ML-HSE06 + SOC gives Si0.9375Ge0.0625/Si0.125Ge0.875 on Si0.03125Ge0.96875(001) (remark: this method failed a lab check) a CBO (Si0.125Ge0.875 relative to Si0.9375Ge0.0625) of 0.74 eV. ML-HSE06 + SOC predicts that AlSb/In0.25Al0.75As0.1875Sb0.8125 on GaSb(110) (remark: this method failed a lab check) has a CBO (In0.25Al0.75As0.1875Sb0.8125 relative to AlSb) of -0.02 eV. ML-HSE06 + SOC gives In0.0625Al0.9375P/In0.125Ga0.875As0.4375P0.5625 on GaAs(001) (remark: this method failed a lab check) a CBO (In0.125Ga0.875As0.4375P0.5625 relative to In0.0625Al0.9375P) of 0.42 eV. ML-HSE06 + SOC predicts that InP0.5Sb0.5/Al0.25Ga0.75Sb on InAs(001) (remark: this method failed a lab check) has a CBO (Al0.25Ga0.75Sb relative to InP0.5Sb0.5) of 0.62 eV. ML-HSE06 + SOC gives the junction between Al0.3125Ga0.6875Sb and In0.0625Al0.8125Ga0.125Sb (substrate: InP(110)) (remark: this method failed a lab check) a CBO (In0.0625Al0.8125Ga0.125Sb relative to Al0.3125Ga0.6875Sb) of -0.08 eV. ML-HSE06 + SOC predicts that GaAs0.875P0.125/In0.25Ga0.75P on AlAs0.9375P0.0625(001) (remark: this method failed a lab check) has a CBO (In0.25Ga0.75P relative to GaAs0.875P0.125) of 0.19 eV. ML-HSE06 + SOC gives In0.6875Ga0.3125As/In0.75Al0.25As on InAs(110) (remark: this method failed a lab check) a CBO (In0.75Al0.25As relative to In0.6875Ga0.3125As) of 0.33 eV. ML-HSE06 + SOC gives the junction between AlAs and Al0.75Ga0.25As0.875Sb0.125 (substrate: InAs(110)) (remark: this method failed a lab check) a CBO (Al0.75Ga0.25As0.875Sb0.125 relative to AlAs) of -0.01 eV.